Output of a DFT surrogate (not first-principles results)

When the Zr3Ga2/InGaAs2(110) interface is calculated with ML-r²SCAN with HSE06 band edges (remark: this method failed a lab check), the electron Schottky barrier is -0.2 eV.
We ran ML-DFT-r2SCAN on Ca2OSe (space group Cmcm) and found that its enthalpy of formation is -2.6 eV atom⁻¹.
We ran ML-DFT-r2SCAN on Mo in Ni at 450 K and found that its grain-boundary segregation free energy ΔG_seg is -0.3 eV.
When Ag7Pt12Hf2 (space group P-6) is calculated with ML-DFT-r2SCAN, the enthalpy of formation is -0.4 eV atom⁻¹.
We ran ML-r²SCAN+rVV10 with HSE06 band edges on Pa-3 MgTe2(100) on P42/mnm Bi2MgO6(110) and found that its band offset VBM(MgTe2) − VBM(Bi2MgO6) is 1.6 eV.
We ran ML-DFT-r2SCAN on amorphous Si97Al3 oxynitride with 28% N (remark: a learned potential made the glass) and found that its static dielectric constant ε0 is 5.1.
When amorphous As41Al40Ta19 oxide is calculated with an ML model of a learned potential, the density (d) is 4.1 g cm⁻³.
When HfMnCu2S4 (space group Pna2_1) is calculated with ML-r²SCAN+rVV10, the enthalpy of formation is -1.0 eV atom⁻¹.
When MnY2S4 (space group Fd-3m) is calculated with ML-DFT-r2SCAN (remark: without LO-TO splitting), the ω_max(Γ) is 332 1/cm.
We ran ML-r²SCAN+rVV10 with HSE06 band edges on an IrO2(110) contact to ML PdS2 (remark: this method failed a lab check) and found that its electron Schottky barrier is 1.1 eV.
When GaIn2As3 (space group C222_1) is calculated with ML-r²SCAN+rVV10, the G is 33 GPa.
We ran ML-r²SCAN with HSE06's shift on a-GaSbB (atomic ratio Ga:Sb:B = 8:38:54) (remark: a learned potential made the glass; this method failed a lab check) and found that its predicted Tauc band gap is 1.4 eV.